Estimates for ideal, clean interfaces

- film of cubic FeNi3(100) on tetragonal BaWO4(001): ML-estimated r2SCAN+rVV10 (remark: this method failed a lab check: work of separation) work of separation 1.1 J/m²